Estimates, from a fitted model

Columns: ML-estimated heat of formation [eV atom⁻¹]; ML-estimated volume per atom [Å³ per atom]; ML-estimated melting temperature T_m [K]; ML-estimated Young's modulus [gigapascals]; ML-estimated highest Raman-active frequency [cm⁻¹]
H2Co5O8 | -1.25 8.23 1468 220 1546
Cu1 Ge4 | 0.04 18.31 633 100 241
Br2 O5 (P6_3/mmc) | 0.06 15.91 379 29 902
BeP2 | -0.44 16.01 1586 160 659
Al1 B6 Cr3 Fe1 | -0.40 8.48 1919 390 880
Cd1 O2 Sr1 | -2.21 14.75 1936 140 409
Bi2Te1.1Se1.9 | -0.24 30.3 935 51 159
Ca2 O12 Pt2 Si2 Sn1 | -2.27 12.34 1643 130 942